| formula | symmetry | theory | intrinsic resistivity at 300 K [μΩ·cm] |
|---|---|---|---|
| Y6ZrN7 | R-3m | ML-DFT-r2SCAN | 27 |
| NiSn4Pt2 | Pc | ML-DFT-r2SCAN | 15 |
| trigonal Cr2Co3 | P-3m1 | ML-PBEsol + spin-orbit coupling | 52 |
| monoclinic Y9Sb13Ru2 | P21 | ML-DFT-r2SCAN | 58 |
| orthorhombic BaNiIn2 | Cmcm | ML-DFT-r2SCAN | 32 |
| hexagonal Nb3IrC2 | P63/mmc | ML-DFT-PBEsol | 39 |
| MnAuGa | P-6m2 | ML-DFT-PBEsol | 24 |
| LaPrAl4ZnMoRh | P-6m2 | ML-DFT-r2SCAN | 54 |
| Tl3FeAl9Si5 | P-62m | ML-DFT-r2SCAN | 54 |
| Cu3Au-type HfRh3 | - | ML-DFT-r2SCAN | 11 |
| BaMg2Mn2 | P4/nmm | ML-DFT-r2SCAN | 74 |
| tetragonal Hf2AsInTe2 | P-4m2 | ML-DFT-r2SCAN | 35 |